Machine-learning estimates, not calculations

Crystal	Functional	Remark	Result
Fm-3m SrF2(110) on Pna21 BiInO3(010)	surrogate r²SCAN+rVV10	-	work of separation per unit area 0.9 J/m^2
Li(110) on top of YF₃(010)	surrogate r²SCAN+rVV10	this method failed a lab check: a work of adhesion's change between two substrates	interface separation energy 0.7 J/m^2